Task: estimate the ML-r2SCAN+D3 result for glassy As<sub>0.17</sub>Te<sub>0.6</sub>S<sub>0.23</sub> (remark: a learned potential made the glass).
Answer: formation energy 0.07 eV per atom

Task: estimate the ML-r2SCAN+rVV10 result for Sc6Se2S [P-31m].
Answer: formation enthalpy -1.27 eV per atom